| Compound | Space group | Method | Estimated minimum direct band gap [eV] |
|---|---|---|---|
| ordered Li₀.₅Rb₀.₅F₂ | C2/c, No. 15 | ML-HSE06 hybrid DFT | 4.01 |